{"compound": "Gd2C3", "space_group": "I-43d", "method": "ML-GGA-PBEsol", "electron-phonon resistivity at 300 K [μΩ·cm]": 133}
{"compound": "film of LaTe(100) on orthorhombic TiO2(011)", "method": "ML-r2SCAN+rVV10 with HSE06 band edges", "remark": "this method failed a lab check", "n-type SBH [eV]": 0.26}